| compound | symmetry | method | intrinsic resistivity at 300 K [micro-ohm cm] |
|---|---|---|---|
| Ir2La5 | C2/c | ML-r2SCAN | 268 |
| Sn2NiSc | Fm-3m | ML-r2SCAN | 31.3 |
| LaGaSb2 | P2221 | ML-r2SCAN | 53 |
| Y2ZrMn2In | I4/mmm | ML-PBEsol | 98 |
| AlCuAg2 | F-43m | ML-r2SCAN | 5.1 |
| Mg2Pm3Sr | Pnma | ML-r2SCAN | 157 |
| Ru3P4 | P-1 | ML-r2SCAN | 58 |
| WP (tungsten phosphide) | Pnma | ML-r2SCAN | 41.6 |
| Y4SbAs4Rh | Immm | ML-r2SCAN | 49 |
| CoYB2 | Pnma | ML-r2SCAN | 77 |
| CaMgSc6Ga3Ru8 | R3m | ML-r2SCAN | 53 |
| ZnCr2Ge | I4/mmm | ML-r2SCAN | 38.3 |
| Bi3Pt | Im-3 | ML-PBEsol + spin-orbit coupling | 52 |
| GaSc2Y2Si2Ge2Sb | C2/m | ML-r2SCAN | 41.4 |
| V2CrMn | P4/mmm | ML-PBEsol | 11.8 |
| YPd2Si2 | I4/mmm | ML-r2SCAN | 14.2 |